Rough figures, taken from calculations and perturbed at random

HfZrO4 (Pc), substitutional Sc on the Hf site with substitutional W on the Hf site as its nearest neighbour, an ordered alloy | approximate HSE06 (remark: some electrons of Sc_Hf–W_Hf(-5) may be the host's own; some electrons of W_Hf(-4) may be the host's own) | defect-pair binding energy for Sc_Hf(-1) + W_Hf(-4) → Sc_Hf–W_Hf(-5) -0.48 eV